Values estimated by a neural network for materials that may not exist (not calculations)

[ML-r²SCAN] Ba2LaTa3O11 (Immm), (150) surface, from the bulk band edges: ionization potential (IP) = 6.0 eV
[ML-HSE] rhombohedral SnZnF6(0001) slab (R-3), from the bulk band edges: ionization potential (IP) = 12.0 eV
[ML-HSE] cubic PuBiRb2O6(210) slab (Fm-3m), from the bulk band edges: ionization potential (IP) = 5.3 eV
[ML-r²SCAN] monoclinic Pd3Ag2K4F12(11-1) slab (P21/c), from the bulk band edges: ionization potential (IP) = 5.2 eV